ML-r2SCAN+rVV10 with HSE06 band edges predicts that the point defect Nb_W in hexagonal tungsten sulfoselenide (P-6m2) (growth conditions most conducive to defect formation) (remark: further charges may be stable) has a formation energy with Fermi level in mid gap of -0.37 eV.
ML-r2SCAN with HSE06 band edges gives Mg on In's site in In3GaO6 (R-3) (in the growth that favours it most) (remark: further charges may be stable) a formation energy with Fermi level in mid gap of 1.58 eV.
ML-r2SCAN+rVV10 with HSE06 band edges gives the point defect H_i in trigonal zirconium disulfide (P-3m1) (growth conditions most conducive to defect formation) (remark: further charges may be stable) a formation energy with Fermi level in mid gap of 0.77 eV.
ML-r2SCAN+rVV10 with HSE06 band edges predicts that the point defect P_Se in monoclinic bismuth selenide (C2/m) (growth conditions most conducive to defect formation) (remark: further charges may be stable) has a formation energy with Fermi level in mid gap of 1.04 eV.
an ML model of the study of a defect (r2SCAN+rVV10, against HSE06's band edges) predicts that the point defect H_i in tetragonal cadmium diarsenide (I4_122) (remark: further charges may be stable) has a defect's formation energy in mid-gap, under the growth that favours it of 1.18 eV.
an ML model of the study of a defect (r2SCAN, against HSE06's band edges) predicts that the point defect Ag_Cd in tetragonal CdHgMg2S4 (P-42m) (remark: further charges may be stable) has a defect's formation energy in mid-gap, under the growth that favours it of 0.59 eV.
ML-r2SCAN+rVV10 with HSE06 band edges predicts that the point defect Li_Cd in rhombohedral ordered CdTe0.75Se0.25 (R3m) (growth conditions most conducive to defect formation) (remark: further charges may be stable) has a formation energy with Fermi level in mid gap of 0.25 eV.
an ML model of the study of a defect (r2SCAN, against HSE06's band edges, with one trapped carrier's self-interaction removed) gives the point defect Li_Sn in monoclinic GeO5Sn3 (P2_1) (remark: further charges may be stable) a defect's formation energy in mid-gap, under the growth that favours it of 0.13 eV.
ML-r2SCAN with HSE06 band edges predicts that the point defect Si_Ga in hexagonal GaInO3 (P6_3/mmc) (growth conditions most conducive to defect formation) (remark: further charges may be stable) has a formation energy with Fermi level in mid gap of -0.68 eV.
an ML model of the study of a defect (r2SCAN+rVV10, against HSE06's band edges) predicts that the point defect N_i in monoclinic CdHg2Te3 (Cc) (remark: further charges may be stable) has a defect's formation energy in mid-gap, under the growth that favours it of 4.24 eV.
ML-r2SCAN with HSE06 band edges predicts that the point defect O_As in hexagonal gallium arsenide (P6_3mc) (growth conditions most conducive to defect formation) (remark: further charges may be stable) has a formation energy with Fermi level in mid gap of 2.37 eV.
ML-r2SCAN with HSE06 band edges gives interstitial Nb in Nb2Ni3S8 (Pbam) (in the growth that favours it most) (remark: further charges may be stable) a formation energy with Fermi level in mid gap of 1.91 eV.
ML-r2SCAN with HSE06 band edges predicts that the point defect Pb_i in hexagonal O3PbPt (P6_3cm) (growth conditions most conducive to defect formation) (remark: further charges may be stable) has a formation energy with Fermi level in mid gap of 3.61 eV.
ML-r2SCAN with HSE06 band edges gives the point defect V_Sn in cubic Lu12O20Sn (I23) (growth conditions most conducive to defect formation) (remark: further charges may be stable) a formation energy with Fermi level in mid gap of 3.55 eV.
ML-r2SCAN with HSE06 band edges gives the point defect O_i in orthorhombic B2BeCd6O15Sb2 (Pna2_1) (growth conditions most conducive to defect formation) (remark: further charges may be stable) a formation energy with Fermi level in mid gap of 2.56 eV.
ML-r2SCAN with HSE06 band edges gives the point defect O_i in tetragonal scandium phosphate (I4_1/amd) (growth conditions most conducive to defect formation) (remark: further charges may be stable) a formation energy with Fermi level in mid gap of 3.88 eV.